Estimates from a network trained on simulations for materials that may not exist.

Task: estimate the ML-r2SCAN meta-GGA result for a ScNi2Ga/Si(110) Schottky contact, with segregated Se.
Answer: interface energy per unit area -0.13 J/m^2

Q: What does ML-r2SCAN meta-GGA give for Ho2Sc5InIr7 (Cm)?
A: The ωp is 3.74 eV.

Task: estimate the ML-r2SCAN meta-GGA result for amorphous Ta57La23Al20 oxide (remark: a learned potential made the glass).
Answer: dielectric constant κ (static) 17.7

Task: estimate the ML-r2SCAN meta-GGA result for NaCu2O4 (P2/c).
Answer: high-frequency dielectric constant ε∞ 6.94